Rough figures, taken from calculations and perturbed at random

approximate r²SCAN gives Mn migration by the interstitial mechanism in Si2N2O (space group Cmc21) (orthorhombic, charge 0, unpaired electrons: 3) (remark: In HSE06 the form with 5 unpaired electrons is 0.12 eV lower, and its own barrier is 0.47 eV) a migration barrier height along [0 0 1] of 0.31 eV.

approximate HSE predicts that Mg on Si's site next to a vacancy of O in α-quartz SiO2 (space group P3221) has a binding energy for (Mg_Si-v_O)^• formed from Mg_Si′ + v_O^•• (> 0 is attractive) of 4.33 eV.

approximate HSE gives Si on La's site next to Si on La's site in hexagonal La2O3 (space group P-3m1) a (+2/0) level relative to the valence band maximum of 4.48 eV.

approximate HSE predicts that the vacancy-C pair (v_O–C_O) in HfO2 (space group Pca2_1) has a binding energy for (C_O-v_O)^× formed from C_O′′ + v_O^•• (> 0 is attractive) of 1.7 eV.

approximate r²SCAN predicts that P_i migration in zinc-blende BN (singly positive) (remark: At the highest saddle the closed shell isn't the lowest electronic state) has an Em (3D) of 4.26 eV.

approximate HSE predicts that the Zr-Zr pair (Zr_Al–Zr_Al) in alpha-Al2O3 has a binding energy for (Zr_Al-Zr_Al)^• formed from Zr_Al^× + Zr_Al^• (> 0 is attractive) of 0.82 eV.

approximate HSE predicts that the vacancy-Be pair (v_Ga–Be_Ga) in monoclinic Ga2O3 (remark: Be_Ga–v_Ga(0) can rearrange into a lower defect; Be_Ga–v_Ga can rearrange into a lower defect; v_Ga(+1) can rearrange into a lower defect; the host may rearrange around v_Ga(+1); v_Ga can rearrange into a lower defect) has a binding energy for (Be_Ga-v_Ga)^× formed from Be_Ga′ + v_Ga^• (> 0 is attractive) of 0.34 eV.

approximate r²SCAN predicts that B migration by the vacancy mechanism in SiC (space group P63mc) (4H, on Si's site, paired with a vacancy of Si, charge -2, unpaired electrons: 3) has a barrier to migration along the (0 0 1) plane of 3.73 eV.

approximate HSE gives the Zn-Al pair (Zn_Sn–Al_Sn) in rutile SnO2 (space group P4_2/mnm) (remark: the host may rearrange around Al_Sn–Zn_Sn(0)) a binding energy for (Al_Sn-Zn_Sn)^× formed from Al_Sn^× + Zn_Sn^× (> 0 is attractive) of 1.42 eV.

approximate HSE predicts that the H-C pair (H_i–C_P) in cubic InP (space group F-43m) has a binding energy for Fermi level at the conduction band minimum (> 0 is attractive) of 1.24 eV.

approximate HSE gives Ti_i migration in bulk 2H-WSe2 (doubly positive, unpaired electrons: 2) (remark: r2SCAN's barrier changed by -0.13 eV from the smaller supercell to the larger, so it may not be converged in the cell's size) a barrier to migration along the (0 0 1) plane of 0.85 eV.

approximate HSE gives the vacancy-Sc pair (v_O–Sc_Zr) in monoclinic ZrO2 (space group P2_1/c) a binding energy for (Sc_Zr-v_O)^•• formed from Sc_Zr^× + v_O^•• (> 0 is attractive) of 0.18 eV.

approximate HSE predicts that the vacancy-Sc pair (v_O–Sc_Hf) in ordered Hf0.5Zr0.5O2 (space group Pc) (ordered alloy phase) has a binding energy for (Sc_Hf-v_O)^•• formed from Sc_Hf^× + v_O^•• (> 0 is attractive) of 0.14 eV.

approximate HSE gives Hf on Ge's site next to Y on Ge's site in alpha-quartz GeO2 (space group P3121) (remark: the host may rearrange around Hf_Ge–Y_Ge(+2); Y_Ge can rearrange into a lower defect; the host may rearrange around Y_Ge(+2); a lower state of Y_Ge(+2) may be missing) a binding energy for (Hf_Ge-Y_Ge)^•• formed from Hf_Ge^× + Y_Ge^•• (> 0 is attractive) of 0.66 eV.

approximate HSE gives the P-B pair (P_Ge–B_Si) in zinc-blende Si0.5Ge0.5 (ordered alloy phase) (remark: B_Si–P_Ge(0) can rearrange into a lower defect; B_Si(-1) can rearrange into a lower defect) a binding energy for Fermi level at the valence band maximum (> 0 is attractive) of 0.22 eV.

approximate HSE gives the H-B pair (H_i–B_Mg) in rock-salt MgO a binding energy for (B_Mg-H_i)^•• formed from B_Mg^• + H_i^• (> 0 is attractive) of 0.9 eV.